Surrogate-model predictions (not calculations):

We ran ML-HSE06 hybrid DFT on triclinic Cd2S7V2 in #2 and found that its predicted E_gap is 1.41 eV.

We ran ML-r2SCAN meta-GGA on monoclinic GeO3Ru in #8 and found that its formation enthalpy is -1.24 eV/atom.

When PdGeO3 in Pnma is calculated with ML-r2SCAN meta-GGA, the formation enthalpy is -1.17 eV/atom.

When melt-quenched amorphous S73Ge23Si4 is calculated with ML-r2SCAN+D3 (remark: a learned potential made the glass), the energy of formation is -0.25 eV/atom.

When Ni(111) on Ta3N5(110) (pseudobrookite structure) is calculated with ML-r2SCAN+rVV10 (remark: this method failed a lab check), the interface separation energy is 2.16 J/m^2.

We ran ML-r2SCAN with HSE06 band edges on C on P's site in Sr3(BO3)P in P63/mmc (remark: further charges may be stable) and found that its ε(+1/0) − E_v is 1.00 eV.

We ran ML-r2SCAN meta-GGA on the (10-10) surface of Ir3SnGa2 in P-3m1 and found that its E_surf is 1.02 J/m^2.

When hexagonal LiRhSn in #194 is calculated with ML-r2SCAN meta-GGA, the predicted E_gap is 0.00 eV.

When the Rh–Sr antisite pair in hexagonal Pt4Rh4Sr in #194 (charge: 0) is calculated with ML-r2SCAN meta-GGA, the antisite pair formation energy (nearby sites) is 3.30 eV.

We ran ML-RPBE on the (10-11) surface of SrNiSn4Rh in P-6m2 and found that its CO adsorption energy (RPBE) is -1.25 eV.

We ran ML-r2SCAN meta-GGA on (Pm,Pb)O_x-inserted amorphous SiO2/HfO2 (inserted cations: 75% Pm, 25% Pb) (remark: a learned potential made the glass; this method failed a lab check; the HfO2 is largely crystalline) and found that its threshold voltage shift is -0.669 V.

We ran ML-r2SCAN+rVV10 on Ibam Ti6Ge5(110) on Cm AlGa3N4(010) [wurtzite (11-20)] (remark: this method failed a lab check) and found that its work of separation per unit area is 2.22 J/m^2.

We ran ML-r2SCAN+rVV10 with HSE06 band edges on a Nb (110) coating on X2 oxyorthosilicate-structured Y2SiO5 (001) and found that its n-type Schottky barrier height is 2.40 eV.

We ran ML-r2SCAN+rVV10 with HSE06 band edges on a lithium-site vacancy (V_Li) in tetragonal AsCsLi2 in #141 (in the growth environment that most promotes this defect) (remark: further charges may be stable) and found that its defect formation energy E^f for a mid-gap Fermi level is 0.70 eV.

We ran ML-HSE06 hybrid DFT on tantalum incorporated on the titanium sublattice (Ta_Ti) in cubic O8Ti3Zn2 in #212 (remark: further charges may be stable) and found that its ε(+1/0) − E_v is 4.13 eV.

When P-3m1 TiS2(0001) on F-43m ZnTe(110) is calculated with ML-r2SCAN+rVV10 with HSE06 band edges, the barrier height for holes going from TiS2 to ZnTe is -0.29 eV.